Estimates, from a fitted model

Columns: ML-estimated band gap energy [eV]; ML-estimated point of fusion [K]; ML-estimated polycrystalline shear modulus [GPa]; ML-estimated incompressibility [gigapascals]
K₃SeBr 2.99, 1000, 8.6, 16.4
K₀.₉₉Cs₀.₀₁PrS₂ 3.57, 1800, 25.9, 42.4
Cu₂ZnSn₀.₅₆Ge₀.₄₄S₄ (I4̄) 1.71, 1300, 32.0, 76
SmYC₃N₆ 3.67, 1400, 41.7, 98
TbGeSbO6 4.48, 1900, 76, 160
Mn₀.₈₂Zn₀.₁₈SiN₂ (Pna2₁) 3.63, 1900, 93, 183
K3Ga3Ge7Te20 0.95, 800, 10.6, 19.9
CaP2 1.44, 1400, 33.0, 50